{"compound": "a-Fe₆₃Hf₁₁Si₂₀B₆ (at.%)", "method": "ML-DFT-r2SCAN", "remark": "a learned potential made the glass; the modulus is about 15% above a fully relaxed glass's", "modulus of elasticity [GPa]": 152}
{"compound": "amorphous Al57Si30La13 oxide", "method": "ML-r²SCAN+rVV10", "remark": "a learned potential made the glass", "modulus of elasticity [GPa]": 102}
{"compound": "melt-quenched amorphous Ta₂O₅–GeO₂–Nb₂O₅ (61 mol% Ta₂O₅, 30.5 mol% GeO₂, 8.5 mol% Nb₂O₅)", "method": "ML-r²SCAN+rVV10", "remark": "a learned potential made the glass", "modulus of elasticity [GPa]": 84}
{"compound": "a-Ni₅₇W₄₃ (at.%)", "method": "ML-DFT-r2SCAN", "remark": "a learned potential made the glass; the modulus is about 15% above a fully relaxed glass's", "modulus of elasticity [GPa]": 184}
{"compound": "melt-quenched amorphous Sc₀.₇₉Si₀.₂₁O₀.₇₉N₀.₅₅", "method": "ML-r²SCAN+rVV10", "remark": "a learned potential made the glass", "modulus of elasticity [GPa]": 145}
{"compound": "melt-quenched amorphous Al₂O₃–Ta₂O₅–Ga₂O₃ (35 mol% Al₂O₃, 35 mol% Ta₂O₅, 30 mol% Ga₂O₃)", "method": "ML-r²SCAN+rVV10", "remark": "a learned potential made the glass", "modulus of elasticity [GPa]": 107}
{"compound": "amorphous C54Si22H16N8 at 2.098 g/cm³", "method": "ML-r²SCAN+rVV10", "remark": "a learned potential made the glass", "modulus of elasticity [GPa]": 142}
{"compound": "melt-quenched amorphous TiO₂–ZrO₂–HfO₂–WO₃ (35 mol% TiO₂, 31 mol% ZrO₂, 23 mol% HfO₂, 11 mol% WO₃)", "method": "ML-r²SCAN+rVV10", "remark": "a learned potential made the glass", "modulus of elasticity [GPa]": 118}